Values estimated by a neural network for materials that may not exist (not calculations):

We ran ML-r²SCAN on Al4Cu3Mg in Pmmm and found that its CIE 1976 lightness is 87.5.